Rough figures, taken from calculations and perturbed at random

We ran approximate HSE06 on the Al_Ga substitutional defect and a vacant Ga site side by side in wurtzite GaN (space group P63mc) and found that its binding energy (positive if they attract) (Al_Ga(0) + v_Ga(0) → Al_Ga–v_Ga(0)) is -0.36 eV.
We ran approximate HSE06 on a vacancy of Si next to interstitial Li in diamond cubic Si (space group Fd-3m) (remark: the atom fills the vacancy) and found that its energy of the 0/-1 transition above the valence band top is 0.75 eV.
We ran approximate r2SCAN on N in interstitial configuration [0] in MoS2 (space group P63/mmc) (bulk 2H, unpaired electrons: 1) and found that its migration barrier (within the (0 0 1) plane) is 2.23 eV.
We ran approximate HSE06 on the La-on-Ca substitution adjacent to an empty Ca lattice site in fluorite CaF2 (remark: at or just beyond a band edge in HSE06) and found that its position of the -1/-2 level above the VBM is 9.93 eV.
When N(P) diffusing via V(P) in charge state -1 in InP (zinc-blende) is calculated with approximate HSE06, the rate-limiting migration barrier (in all three dimensions) is 1.52 eV.
We ran approximate HSE06 on a complex of Ge substituting for Al and N replacing an O atom in α-Al2O3 (space group R-3c) and found that its 0/-2 ionization level above the VBM is 5.83 eV.
We ran approximate HSE06 on a complex of a gallium atom occupying an indium site and a molybdenum atom occupying an indium site in c-In2O3 and found that its binding energy for Ga_In(0) + Mo_In(+1) → Ga_In–Mo_In(+1) is -0.01 eV.
When the Ge_Y-O_i complex in cubic Y2O3 (space group Ia-3) is calculated with approximate HSE06, the charge-conserving binding energy for Ge_Y(+1) + O_i(0) → Ge_Y–O_i(+1) is 0.9 eV.
We ran approximate HSE06 on the Al_Si substitutional defect and an interstitial C atom side by side in 4H-SiC and found that its +3/+1 thermodynamic level (from VBM) is 0.34 eV.
We ran approximate HSE06 on Cd occupying one Ga site in the first coordination shell of one Mg atom in place of a host Ga atom in 3C-GaP and found that its energy lowering upon pairing, Cd_Ga(-1) + Mg_Ga(-1) + 2 h⁺ → Cd_Ga–Mg_Ga(0) is 0.38 eV.
When O on N's site next to Si on B's site in bulk hexagonal BN is calculated with approximate HSE06, the binding energy associated with O_N(+1) + Si_B(-1) → O_N–Si_B(0) is 2.3 eV.
We ran approximate HSE06 on the F_O-O_i pair in polar orthorhombic HfO2 (remark: F_O–O_i(-1) has rearranged away from the named sites; the host may rearrange around F_O–O_i(-3)) and found that its charge transition level (-1/-3) below the conduction band minimum is 0.81 eV.